Machine-learning estimates, not calculations

surrogate HSE06 run on ZnTe (F-43m), complex of aluminum on the zinc site and an iron atom at an interstitial site (remark: shallow levels aren't counted) finished: +2/+1 level, VBM-referenced = 0.51 eV
estimated HSE06 run on β-Ga2O3, P on O's site next to interstitial H (remark: shallow levels aren't counted) finished: transition level above valence band (+4/+2) = 1.51 eV
estimated HSE06 run on diamond cubic Si (Fd-3m), Fe at an interstitial site as a nearest neighbour of one P atom in place of a host Si atom (remark: shallow levels aren't counted) finished: +1/0 charge-state transition energy above the VBM = 1.12 eV
ML-predicted HSE06 run on 2H-AlN, B_Al substitutional defect as a nearest neighbour of La substituting for Al (remark: shallow levels aren't counted) finished: transition level for +2/+1 relative to the VBM = 0.03 eV
estimated HSE06 run on α-quartz SiO2, complex of a P_Si substitution and a sulfur atom occupying an oxygen site (remark: shallow levels aren't counted) finished: thermodynamic +2/+1 level above the valence band = 0.02 eV
ML-estimated HSE06 run on SiGe, ordered as zinc blende (the real alloy is random), V_Ge-K_i complex (remark: shallow levels aren't counted) finished: +1/0 level relative to the VBM = 0.13 eV
ML-predicted HSE06 run on 4H-SiC, Ca on Si's site next to a vacancy of C (remark: shallow levels aren't counted) finished: +2/+1 thermodynamic level (from VBM) = 0.16 eV
surrogate HSE06 run on ZrSiO4 (I41/amd), nearest-neighbour pair of one Sc atom in place of a host Si atom and W on the Zr sublattice (remark: shallow levels aren't counted) finished: position of the +1/0 level above the VBM = 3.42 eV
ML-HSE06 run on α-Al2O3, O replacing an Al atom beside Ba on the Al site (remark: shallow levels aren't counted) finished: transition level above valence band (-5/-6) = 7.91 eV
surrogate HSE06 run on monoclinic HfO2 (P21/c), Ca_Hf-Si_O pair (remark: shallow levels aren't counted) finished: (+2/0) level measured from the valence band maximum = 3.16 eV
estimated HSE06 run on c-In2O3, single Sc atom replacing In and Ge at a site normally held by In on neighbouring sites (remark: shallow levels aren't counted) finished: E(+2/+1) − E_VBM = 0.24 eV
ML-estimated HSE06 run on tungstenite (WS2) (P63/mmc), nearest-neighbour configuration of interstitial Li and the Ni-on-W substitution (remark: shallow levels aren't counted) finished: +1/0 ionization level above the VBM = 0.01 eV
ML-predicted HSE06 run on HfZrO4 (Pc), complex of the Ga_Hf substitutional defect and substitutional P on the Zr site at nearest-neighbour separation, an ordered alloy (remark: shallow levels aren't counted) finished: 0/-2 charge-state transition energy above the VBM = 4.49 eV
estimated HSE06 run on zinc-blende CdTe, Mg occupying one Cd site directly beside one Ti atom in place of a host Cd atom (remark: shallow levels aren't counted) finished: transition level above valence band (+2/+1) = 0.81 eV
ML-HSE06 run on β-Si3N4 (P63/m), tantalum in place of one silicon atom beside substitutional boron on the silicon sublattice (remark: shallow levels aren't counted) finished: ε(-1/-2) referenced to the valence band edge = 5.08 eV
ML-predicted HSE06 run on rutile SnO2, Te occupying one O site in the first coordination shell of one Sb atom in place of a host Sn atom (remark: shallow levels aren't counted) finished: E(+3/+1) − E_VBM = 0.78 eV
ML-HSE06 run on wurtzite GaN, nearest-neighbor pair of a Cr atom at an interstitial site and Si in place of one Ga atom (remark: shallow levels aren't counted) finished: position of the +3/+2 level above the VBM = 1.09 eV
surrogate HSE06 run on monoclinic ZrO2 (P21/c), nearest-neighbour pair of I at a site normally held by O and the F-on-O substitution (remark: shallow levels aren't counted) finished: +2/0 level, VBM-referenced = 4.53 eV
surrogate HSE06 run on wurtzite ZnO, Mo at a Zn site paired with a Mo atom occupying a Zn site (remark: shallow levels aren't counted) finished: transition level for +5/+4 relative to the VBM = 0.37 eV
ML-HSE06 run on zinc-blende ZnSe (F-43m), P_Se substitution paired with a Si_Zn substitution (remark: shallow levels aren't counted) finished: +1/-1 charge-state transition energy above the VBM = 2.42 eV
ML-HSE06 run on anatase TiO2 (I41/amd), I substituting for O with substitutional As on the O site as its nearest neighbour (remark: shallow levels aren't counted) finished: location of ε(+2/0) above the valence band edge = 2.52 eV
ML-estimated HSE06 run on α-quartz GeO2 (P3121), carbon atom occupying an oxygen site next to a V_Ge vacancy (remark: shallow levels aren't counted) finished: position of the +3/+2 level above the VBM = 1.87 eV
estimated HSE06 run on zinc-blende BN, P at a N site beside Be replacing a B atom (remark: shallow levels aren't counted) finished: position of the +3/+2 level above the VBM = 0.2 eV
surrogate HSE06 run on hexagonal La2O3, Zr at a site normally held by La paired with a single Mg atom replacing La at nearest-neighbour distance (remark: shallow levels aren't counted) finished: transition level above valence band (0/-2) = 4.88 eV